{"formula": "Ti2NbIn2", "sg": "C2/m", "xc": "ML-r2SCAN meta-GGA", "reflectance (dip in reflectance) [%]": 49.8}
{"formula": "HfRuAuGe", "sg": "I-4m2", "xc": "ML-r2SCAN meta-GGA", "reflectance (dip in reflectance) [%]": 48.6}
{"formula": "HfTi3Pd12", "sg": "P4/mmm", "xc": "ML-r2SCAN meta-GGA", "reflectance (dip in reflectance) [%]": 58.5}
{"formula": "Ca4LuPt3", "sg": "Pmm2", "xc": "ML-r2SCAN meta-GGA", "reflectance (dip in reflectance) [%]": 36.6}
{"formula": "Y2Zn2IrRu", "sg": "P-62m", "xc": "ML-r2SCAN meta-GGA", "reflectance (dip in reflectance) [%]": 54.8}
{"formula": "LiSn3", "sg": "R-3m", "xc": "ML-r2SCAN meta-GGA", "reflectance (dip in reflectance) [%]": 71.4}
{"formula": "HfPtCo4", "sg": "F-43m", "xc": "ML-r2SCAN meta-GGA", "reflectance (dip in reflectance) [%]": 49.9}
{"formula": "CoIr5Al6", "sg": "Cmmm", "xc": "ML-r2SCAN meta-GGA", "reflectance (dip in reflectance) [%]": 39.0}
{"formula": "ScAlC", "sg": "P4/nmm", "xc": "ML-r2SCAN meta-GGA", "reflectance (dip in reflectance) [%]": 36.1}
{"formula": "Sc3Ni2PdSr3", "sg": "P-62m", "xc": "ML-r2SCAN meta-GGA", "reflectance (dip in reflectance) [%]": 44.8}
{"formula": "Ca2Co3Cu27P4Pd", "sg": "Pmmm", "xc": "ML-r2SCAN meta-GGA", "reflectance (dip in reflectance) [%]": 51.7}
{"formula": "ScPdPtSn", "sg": "F-43m", "xc": "ML-r2SCAN meta-GGA", "reflectance (dip in reflectance) [%]": 30.0}
{"formula": "Ir4Zn3Ag", "sg": "I4/mmm", "xc": "ML-r2SCAN meta-GGA", "reflectance (dip in reflectance) [%]": 46.7}
{"formula": "LaCa2P2", "sg": "P-3m1", "xc": "ML-r2SCAN meta-GGA", "reflectance (dip in reflectance) [%]": 19.3}
{"formula": "Ti6RhSe2", "sg": "Cm", "xc": "ML-r2SCAN meta-GGA", "reflectance (dip in reflectance) [%]": 49.5}
{"formula": "Zr3IrRh2", "sg": "Cmmm", "xc": "ML-r2SCAN meta-GGA", "reflectance (dip in reflectance) [%]": 35.2}
{"formula": "Sc2Ir2Sn", "sg": "Immm", "xc": "ML-r2SCAN meta-GGA", "reflectance (dip in reflectance) [%]": 41.1}
{"formula": "Ca2Pd9Ag", "sg": "P4/mmm", "xc": "ML-r2SCAN meta-GGA", "reflectance (dip in reflectance) [%]": 48.6}
{"formula": "MoPd6Sn", "sg": "P4/mmm", "xc": "ML-r2SCAN meta-GGA", "reflectance (dip in reflectance) [%]": 60.1}
{"formula": "La3In2Ga4", "sg": "C2/m", "xc": "ML-r2SCAN meta-GGA", "reflectance (dip in reflectance) [%]": 42.6}
{"formula": "Ba3ScTe2PtAu2", "sg": "Pm", "xc": "ML-r2SCAN meta-GGA", "reflectance (dip in reflectance) [%]": 27.3}
{"formula": "Y3OsIn3Ge2", "sg": "P-62m", "xc": "ML-r2SCAN meta-GGA", "reflectance (dip in reflectance) [%]": 45.4}
{"formula": "Sc3Al2H4Rh7", "sg": "I-4m2", "xc": "ML-r2SCAN meta-GGA", "reflectance (dip in reflectance) [%]": 46.5}
{"formula": "SrRhP", "sg": "P2_13", "xc": "ML-r2SCAN meta-GGA", "reflectance (dip in reflectance) [%]": 44.7}
{"formula": "Y9Ni3Pd16Pt8", "sg": "R3m", "xc": "ML-r2SCAN meta-GGA", "reflectance (dip in reflectance) [%]": 52.5}
{"formula": "BaPdInSi2", "sg": "I-4m2", "xc": "ML-r2SCAN meta-GGA", "reflectance (dip in reflectance) [%]": 46.1}
{"formula": "GdZn6Rh3Au3", "sg": "P6/mmm", "xc": "ML-r2SCAN meta-GGA", "reflectance (dip in reflectance) [%]": 47.2}
{"formula": "Sc3Ni4In2", "sg": "P-3m1", "xc": "ML-r2SCAN meta-GGA", "reflectance (dip in reflectance) [%]": 43.7}
{"formula": "CaPdCu", "sg": "P-6m2", "xc": "ML-r2SCAN meta-GGA", "reflectance (dip in reflectance) [%]": 43.3}
{"formula": "Sc2NiPdH6", "sg": "I4/mmm", "xc": "ML-r2SCAN meta-GGA", "reflectance (dip in reflectance) [%]": 38.6}
{"formula": "Ba11InPPtN2", "sg": "Pmm2", "xc": "ML-r2SCAN+rVV10", "reflectance (dip in reflectance) [%]": 25.4}
{"formula": "Ta6Ti6Al2Zn2Bi", "sg": "P4/nmm", "xc": "ML-r2SCAN meta-GGA", "reflectance (dip in reflectance) [%]": 48.2}